Machine-learning estimates, not calculations

Q: What does ML-estimated r2SCAN+rVV10 give for a rhombohedral B6As(0001)/β-Zr2N2S(0001) stack?
A: The work of interfacial separation is 2.91 J/m².

Task: estimate the ML-estimated r2SCAN+rVV10 result for an orthorhombic SrSn(111)/orthorhombic Ru5Si3(110) stack.
Answer: work of interfacial separation 2.44 J/m²

Task: estimate the ML-estimated r2SCAN+rVV10 result for a rhombohedral B13C2(01-12)/bcc Nb(110) stack.
Answer: work of interfacial separation 5 J/m²

Task: estimate the ML-estimated r2SCAN+rVV10 result for a monoclinic Hf2Te(001)/cubic PbSe(111) stack (remark: this method failed a lab check: work of separation).
Answer: work of interfacial separation 0.82 J/m²

Task: estimate the ML-estimated r2SCAN+rVV10 result for P6/mmm YSi2(10-11) on Pna21 CdP2(100) (remark: this method failed a lab check: work of separation).
Answer: work of interfacial separation 0.98 J/m²

Task: estimate the ML-estimated r2SCAN+rVV10 result for Ga(010) on Al2O3(0001) (corundum structure) (remark: this method failed a lab check: a work of adhesion's change between two substrates).
Answer: work of separation (WoS) 0.92 J/m²

Q: What does ML-estimated r2SCAN+rVV10 give for an orthorhombic TiSi(210)/orthorhombic FeP2(010) stack (remark: this method failed a lab check: work of separation)?
A: The work of interfacial separation is 2.53 J/m².

Q: What does ML-estimated r2SCAN+rVV10 give for an orthorhombic W2C(010)/orthorhombic Nb2B3(010) stack?
A: The work of interfacial separation is 4.79 J/m².

Task: estimate the ML-estimated r2SCAN+rVV10 result for a hexagonal CdSe(10-10)/tetragonal Ag4SiO4(101) stack.
Answer: work of interfacial separation 1.04 J/m²

Q: What does ML-estimated r2SCAN+rVV10 give for a hexagonal Cr2AlC(10-10)/chalcopyrite MgGeAs2(110) stack (remark: this method failed a lab check: work of separation)?
A: The work of interfacial separation is 1.23 J/m².

Q: What does ML-estimated r2SCAN+rVV10 give for a monoclinic Pd5B2(100)/cubic Pd3Sn(111) stack?
A: The work of interfacial separation is 2.87 J/m².

Task: estimate the ML-estimated r2SCAN+rVV10 result for a bcc V(111)/C15 LuIr2(100) stack.
Answer: work of interfacial separation 5.44 J/m²